Sc2PtPd (space group Fm-3m) | ML-r2SCAN meta-GGA | resistivity ρ at 300 K 12.7 μΩ·cm
Pt2AgSe4 (space group Fd-3m) | ML-r²SCAN+rVV10 | plasma frequency ωp 2.38 eV
junction between PbSnO3 and LaAl0.25Lu0.75O3 on LaInO3(001) | an ML model of a dielectric-dependent hybrid + SOC (remark: this method failed a lab check) | conduction band lineup (second layer measured from the first layer) 3.34 eV
a-Al-Si-Zn-O-N (cation ratio Al:Si:Zn = 45:34:21, N/(N+O) = 0.07) | ML-r2SCAN meta-GGA (remark: a learned potential made the glass) | static relative permittivity εr 7.7
PbFr2F4 (space group I4/mmm) | ML-r2SCAN meta-GGA | shear modulus G 10.3 GPa
amorphous Si0.7Al0.3O1.59N0.18 on Ge | ML-r²SCAN with hybrid band edges (remark: a learned potential made the glass; this method failed a lab check) | conduction band lineup (insulator measured from the semiconductor) 4.02 eV
V4Rh3LuO12 (space group R-3) | ML-r²SCAN+U | hole effective mass 6.9 m₀
a-Ga–Sb–Te–Se (6 at.% Ga, 21 at.% Sb, 26 at.% Te and 47 at.% Se) | an ML model of a learned potential | mass density (ρ) 5.30 g/cm³
La3NO3 (space group Pnma) | ML-r2SCAN meta-GGA | hole effective mass 2.29 m₀
amorphous Ni59Sc41 | ML-r2SCAN meta-GGA (remark: a learned potential made the glass) | per-atom formation energy -0.37 eV per atom
junction between Ca0.5Pb0.5ZrO3 and Sr0.5Pb0.5ZrO3 on BaSn0.5Ge0.5O3(001) | an ML model of a dielectric-dependent hybrid + SOC (remark: this method failed a lab check) | valence band lineup (first layer measured from the second layer) 0.13 eV
PdLa8 (space group Fm-3m) | ML-GGA-PBEsol | formation energy -0.11 eV per atom